A fitted model's guesses for materials that may not exist (not first-principles results).

orthorhombic Lu3 O7 Ta1 [Pnma]
functional: ML-DFT (r2SCAN)
static dielectric constant: 28.1

monoclinic Ca2 Mg1 O6 Te1 [P2<sub>1</sub>/c]
functional: ML-DFT (r2SCAN)
static dielectric constant: 12.5

Cs3PaF8 [C2/c]
functional: ML-DFT (r2SCAN)
static dielectric constant: 7.9

monoclinic Mn1 Na2 Np1 Se4 [P2/m]
functional: ML-r2SCAN+rVV10
static dielectric constant: 15.6

trigonal S1 Se1 Zn2 [P3m1]
functional: ML-DFT (r2SCAN)
static dielectric constant: 9.0

tetragonal Ba3 O4 [P4<sub>2</sub>/n]
functional: ML-r2SCAN, with HSE06's ε∞
static dielectric constant: 25.3

monoclinic Ag1 Co1 Ni1 O4 [P2/c]
functional: ML-r2SCAN and HSE06
static dielectric constant: 10.6

CrSbS3 [Pnma]
functional: ML-r2SCAN+rVV10 and PBEsol+U
static dielectric constant: 30.0

BaAl2O3S [Imm2]
functional: ML-DFT (r2SCAN)
static dielectric constant: 10.7

Ca4SrO5 [I4/m]
functional: ML-DFT (r2SCAN)
static dielectric constant: 16.2

triclinic Mn4 O7 S1 [P1]
functional: ML-r2SCAN+U and HSE06
static dielectric constant: 8.9

trigonal Ni1 O6 Sn1 Zr1 [P312]
functional: ML-r2SCAN+U and PBEsol+U
static dielectric constant: 24.0

cubic Cl2 Hg3 S2 [I2<sub>1</sub>3]
functional: ML-r2SCAN and r2SCAN+rVV10
static dielectric constant: 14.7

monoclinic O3 S1 Se3 Te9 Zn16 [P2<sub>1</sub>]
functional: ML-r2SCANh
static dielectric constant: 10.6

triclinic O8 P2 Pb1 Th1 [P-1]
functional: ML-DFT (r2SCAN)
static dielectric constant: 20.5

CaCO3 [R-3c]
functional: ML-DFT (r2SCAN)
static dielectric constant: 8.4

W2OF8 [P2/c]
functional: ML-DFT (r2SCAN)
static dielectric constant: 6.18

triclinic C<sub>14</sub>H<sub>12</sub>CdN<sub>4</sub>O<sub>2</sub>S<sub>2</sub> [P-1]
functional: ML-r2SCAN and r2SCAN+rVV10
static dielectric constant: 4.57

ZnXe7I8F56 [C2/m]
functional: ML-r2SCAN and r2SCAN+rVV10
static dielectric constant: 6.8

PbInAlS4 [I-4]
functional: ML-r2SCAN+rVV10 and HSE06
static dielectric constant: 23.7

monoclinic Na4 Pb1 Si2 Te6 [C2]
functional: ML-r2SCAN+rVV10
static dielectric constant: 14.9

orthorhombic Ba1 O7 Sc4 [Pmn2<sub>1</sub>]
functional: ML-DFT (r2SCAN)
static dielectric constant: 20.0

monoclinic Ba4 O11 S1 Te4 [C2/c]
functional: ML-r2SCANh
static dielectric constant: 14.8

Y9Sc3Al16O42 [P21]
functional: ML-DFT (PBEsol)
static dielectric constant: 14.3